SnH2S (R3m) was studied in ML-r2SCAN meta-GGA, where its mean electron mass equals 0.4 electron masses.
Within ML-r2SCAN+rVV10, PbNaCsCl6 (P312) is found to have a mean electron mass of 1.8 electron masses.